Estimated by a model fitted to DFT

With ML-r²SCAN+rVV10, we obtain for cubic Mo3Ge(111) with a hexagonal Pt2B(10-10) overlayer a work of separation of 4.55 J/m².